ML-r²SCAN+rVV10 with HSE06 band edges predicts that cubic NiAl(110) on trigonal HfS2(0001) (remark: this method failed a lab check) has a Schottky barrier height for electrons of 0.21 eV. ML-r²SCAN+rVV10 with HSE06 band edges gives tetragonal MoO2(101) on hexagonal GaS(0001) (remark: this method failed a lab check) a Schottky barrier height for electrons of 0.16 eV. ML-r²SCAN+rVV10 with HSE06 band edges gives Pm-3m ScPt(110) on I-42d CdSnAs2(110) (remark: this method failed a lab check) a Schottky barrier height for electrons of -0.45 eV. ML-r²SCAN+rVV10 with HSE06 band edges predicts that face-centered cubic Au(111) on hexagonal BaNiO3(10-10) (remark: this method failed a lab check) has a Schottky barrier height for electrons of 1.53 eV. ML-r²SCAN+rVV10 with HSE06 band edges predicts that rhombohedral As(0001) on cubic ZnSe(110) (remark: this method failed a lab check) has a Schottky barrier height for electrons of 0.78 eV. ML-r²SCAN+rVV10 with HSE06 band edges predicts that hexagonal Ti(0001) on rhombohedral InGaZnO4(11-20) (remark: this method failed a lab check) has a Schottky barrier height for electrons of -0.21 eV. ML-r²SCAN+rVV10 with HSE06 band edges gives I4/mmm VNi3(001) on P63mc AlN(0001)A (remark: this method failed a lab check) a Schottky barrier height for electrons of 2.94 eV. ML-r²SCAN+rVV10 with HSE06 band edges predicts that Fe2P-type Pd2Si(11-21) on tetragonal BiOBr(001) (remark: this method failed a lab check) has a Schottky barrier height for electrons of -0.40 eV. ML-r²SCAN+rVV10 with HSE06 band edges predicts that tetragonal YSi2(001) on wurtzite-kesterite Ag2ZnSiS4(010) (remark: this method failed a lab check) has a Schottky barrier height for electrons of 1.34 eV. ML-r²SCAN+rVV10 with HSE06 band edges predicts that pyrochlore Bi2Ru2O7(111) on rhombohedral LiCoO2(10-14) (remark: this method failed a lab check) has a Schottky barrier height for electrons of 2.02 eV. ML-r²SCAN+rVV10 with HSE06 band edges gives hexagonal Sc5Si3(10-10) on orthorhombic PbCl2(100), fit 3 (remark: this method failed a lab check) a Schottky barrier height for electrons of 1.08 eV. ML-r²SCAN+rVV10 with HSE06 band edges predicts that tetragonal W2B(101) on cubic SiGe(110) (remark: this method failed a lab check) has a Schottky barrier height for electrons of 0.72 eV. ML-r²SCAN+rVV10 with HSE06 band edges gives P63/mmc V2GaC(0001) on Fm-3m K2S(111) (remark: this method failed a lab check) a Schottky barrier height for electrons of 0.74 eV. ML-r²SCAN+rVV10 with HSE06 band edges predicts that rhombohedral Pt3Te4(0001) on antifluorite Na2Te(110), fit 2 (remark: this method failed a lab check) has a Schottky barrier height for electrons of 1.70 eV. ML-r²SCAN+rVV10 with HSE06 band edges gives Fm-3m Pt(111) on P-3m1 SrMg2Sb2(10-11) (remark: this method failed a lab check) a Schottky barrier height for electrons of 0.63 eV. ML-r²SCAN+rVV10 with HSE06 band edges gives TaN(10-10) (P-6m2) on hexagonal CdS(10-10) (remark: this method failed a lab check) a Schottky barrier height for electrons of 0.97 eV. ML-r²SCAN+rVV10 with HSE06 band edges predicts that orthorhombic BiTi8O7(010) on rhombohedral InF3(0001) (remark: this method failed a lab check) has a Schottky barrier height for electrons of 0.17 eV. ML-r²SCAN+rVV10 with HSE06 band edges gives FeB-type TiB(101) on cubic Bi4Si3O12(100) (remark: this method failed a lab check) a Schottky barrier height for electrons of 2.05 eV. ML-r²SCAN+rVV10 with HSE06 band edges predicts that face-centered cubic Pt(100) on orthorhombic ZnSiN2(010), fit 2 (remark: this method failed a lab check) has a Schottky barrier height for electrons of 2.74 eV. ML-r²SCAN+rVV10 with HSE06 band edges predicts that monoclinic NbAs2(20-1) on rhombohedral Bi2Te3(0001) (remark: this method failed a lab check) has a Schottky barrier height for electrons of -0.49 eV. ML-r²SCAN+rVV10 with HSE06 band edges gives fcc Cu(111) on triclinic In4Sn3O12(001) (remark: this method failed a lab check) a Schottky barrier height for electrons of -0.20 eV. ML-r²SCAN+rVV10 with HSE06 band edges gives B2 NdHg(100) on orthorhombic InOF(101) (remark: this method failed a lab check; 4f levels left out) a Schottky barrier height for electrons of -0.52 eV. ML-r²SCAN+rVV10 with HSE06 band edges predicts that hexagonal close-packed Lu(10-10) on monoclinic Lu2WO6(001) (remark: this method failed a lab check) has a Schottky barrier height for electrons of 0.47 eV. ML-r²SCAN+rVV10 with HSE06 band edges predicts that hexagonal Ti(10-11) on SiC(110) (F-43m) (remark: this method failed a lab check) has a Schottky barrier height for electrons of 0.42 eV. ML-r²SCAN+rVV10 with HSE06 band edges predicts that hexagonal VB2(10-11) on tetragonal ZnGa2Se4(100) (remark: this method failed a lab check) has a Schottky barrier height for electrons of 1.15 eV. ML-r²SCAN+rVV10 with HSE06 band edges predicts that Im-3m Nb(110) on P2/c ScTaO4(010) (remark: this method failed a lab check) has a Schottky barrier height for electrons of 1.17 eV. ML-r²SCAN+rVV10 with HSE06 band edges gives rhombohedral Ni3Se2(10-11) on SiO2(001) (P41212) (remark: this method failed a lab check) a Schottky barrier height for electrons of 3.68 eV. ML-r²SCAN+rVV10 with HSE06 band edges gives face-centered cubic Ag(100) on tetragonal CuGaS2(110) (remark: this method failed a lab check) a Schottky barrier height for electrons of 1.17 eV. ML-r²SCAN+rVV10 with HSE06 band edges predicts that Fm-3m Ag(100) on Pbca PdS2(001) (remark: this method failed a lab check) has a Schottky barrier height for electrons of 0.23 eV. ML-r²SCAN+rVV10 with HSE06 band edges predicts that tetragonal Ti4O5(100) on orthorhombic K2Se3(110) (remark: this method failed a lab check) has a Schottky barrier height for electrons of 0.85 eV. ML-r²SCAN+rVV10 with HSE06 band edges gives Fm-3m TiC(100) on P-6m2 GaSe(0001) (remark: this method failed a lab check) a Schottky barrier height for electrons of 0.70 eV. ML-r²SCAN+rVV10 with HSE06 band edges predicts that hexagonal Ta3AlC2(0001) on hexagonal ZnO(10-10) (remark: this method failed a lab check) has a Schottky barrier height for electrons of -0.13 eV.